Q: What does ML-r²SCAN give for the a-HfO2–crystalline TaPd interface, interfacial oxygen 7 nm⁻² (remark: a learned potential made the glass)?
A: The unrelaxed W_ad is 3.1 J/m^2.